Neural-network predictions for real and hypothetical materials (not simulated directly)

Na2NHSO3 (space group Pccn)
functional: ML-r2SCAN shifted to the HSE06 gap
onset of direct absorption at 1 per μm: 7.30 eV

AgVSe2 (space group Pnma)
functional: ML-r2SCAN+rVV10 shifted to the HSE06 gap
onset of direct absorption at 1 per μm: 1.20 eV

orthorhombic Cs2F4Sr (space group Cmce)
functional: ML-r2SCAN+rVV10 shifted to the HSE06 gap
onset of direct absorption at 1 per μm: 8.04 eV

triclinic C13H16ClNOS (space group P-1)
functional: ML-r2SCAN shifted to the HSE06 gap
onset of direct absorption at 1 per μm: 4.37 eV

monoclinic As4Ba2Cd2PSr2 (space group C2/m)
functional: ML-r2SCAN+rVV10 shifted to the HSE06 gap
onset of direct absorption at 1 per μm: 0.98 eV

C20H28N6O6S2 (space group P-1)
functional: ML-r2SCAN+rVV10 shifted to the HSE06 gap
onset of direct absorption at 1 per μm: 3.95 eV

Ca2Ni4TeMoO12 (space group P21/c)
functional: ML-r2SCAN+U shifted to the HSE06 gap
onset of direct absorption at 1 per μm: 3.42 eV

triclinic Bi14O24S (space group P1)
functional: ML-r2SCAN shifted to the HSE06 gap + SOC
onset of direct absorption at 1 per μm: 3.63 eV

trigonal CaCl10CsInRb (space group P3)
functional: ML-r2SCAN+rVV10 shifted to the HSE06 gap
onset of direct absorption at 1 per μm: 2.30 eV

Sc2AlN3 (space group C2/m)
functional: ML-r2SCAN shifted to the HSE06 gap
onset of direct absorption at 1 per μm: 3.01 eV

orthorhombic BiK3La2Se6 (space group Cmcm)
functional: ML-r2SCAN+rVV10 shifted to the HSE06 gap
onset of direct absorption at 1 per μm: 3.26 eV

triclinic KMg2Mo3O12 (space group P-1)
functional: ML-r2SCAN+U shifted to the HSE06 gap
onset of direct absorption at 1 per μm: 3.22 eV

tetragonal Br2Cl4Cs2Pa (space group I4/mmm)
functional: ML-r2SCAN+rVV10 shifted to the HSE06 gap
onset of direct absorption at 1 per μm: 4.68 eV

trigonal Al2Br9In (space group P321)
functional: ML-r2SCAN shifted to the HSE06 gap
onset of direct absorption at 1 per μm: 3.70 eV

rhombohedral BaFe3O12Si3Ti (space group R3)
functional: ML-r2SCAN+U shifted to the HSE06 gap
onset of direct absorption at 1 per μm: 2.69 eV

rhombohedral Br2GaH (space group R3m)
functional: ML-r2SCAN+rVV10 shifted to the HSE06 gap
onset of direct absorption at 1 per μm: 4.16 eV

trigonal CdCl6RhTl (space group P312)
functional: ML-r2SCAN+rVV10 shifted to the HSE06 gap
onset of direct absorption at 1 per μm: 3.24 eV

K2Pr4O2I9 (space group P21/m)
functional: ML-r2SCAN+rVV10 shifted to the HSE06 gap
onset of direct absorption at 1 per μm: 1.14 eV

rhombohedral ordered Li0.625K0.375Br (space group R-3m)
functional: ML-r2SCAN+rVV10 shifted to the HSE06 gap
onset of direct absorption at 1 per μm: 5.90 eV

monoclinic AcC2O6Rb (space group C2/c)
functional: ML-r2SCAN shifted to the HSE06 gap
onset of direct absorption at 1 per μm: 7.14 eV

La2BaTiO6 (space group C2/m)
functional: ML-r2SCAN shifted to the HSE06 gap
onset of direct absorption at 1 per μm: 4.96 eV

ZnAt (space group P-3m1)
functional: ML-r2SCAN+rVV10 shifted to the HSE06 gap
onset of direct absorption at 1 per μm: 1.99 eV

monoclinic Ba2BeO5Sr2 (space group C2/m)
functional: ML-r2SCAN shifted to the HSE06 gap
onset of direct absorption at 1 per μm: 4.65 eV

monoclinic KO4RbRu (space group P21/m)
functional: ML-r2SCAN shifted to the HSE06 gap
onset of direct absorption at 1 per μm: 2.76 eV

Pb4Zr3TiO12 (space group P-31m)
functional: ML-r2SCAN+rVV10 shifted to the HSE06 gap
onset of direct absorption at 1 per μm: 3.95 eV

monoclinic yttrium pentaphosphide (YP5) (space group P21/m)
functional: ML-r2SCAN shifted to the HSE06 gap
onset of direct absorption at 1 per μm: 1.43 eV

orthorhombic Al2Mg2Te5 (space group Pca21)
functional: ML-r2SCAN+rVV10 shifted to the HSE06 gap
onset of direct absorption at 1 per μm: 2.71 eV

triclinic potassium tetratungstate (K2W4O13) (space group P-1)
functional: ML-r2SCAN shifted to the HSE06 gap
onset of direct absorption at 1 per μm: 4.28 eV

monoclinic Ba2O8Pt3 (space group C2/m)
functional: ML-r2SCAN shifted to the HSE06 gap
onset of direct absorption at 1 per μm: 2.84 eV

CaMn4O10 (space group Pm)
functional: ML-r2SCAN+U shifted to the HSE06 gap
onset of direct absorption at 1 per μm: 2.10 eV

Pr3NbO7 (space group P213)
functional: ML-r2SCAN shifted to the HSE06 gap
onset of direct absorption at 1 per μm: 5.01 eV

C16H14Br2P2O2 (space group P-1)
functional: ML-r2SCAN+rVV10 shifted to the HSE06 gap
onset of direct absorption at 1 per μm: 4.48 eV